Surrogate-model predictions

c-Si, Ag on Si's site next to Sn on Si's site by ML-predicted HSE06 => binding energy (positive if they attract) (between neutral defects) 0.29 eV
4H-SiC (space group P63mc), H atom occupying a C site beside substitutional Al on the Si sublattice by ML-estimated HSE06 (remark: shallow levels aren't counted) => (-1/-2) level measured from the valence band maximum 1.97 eV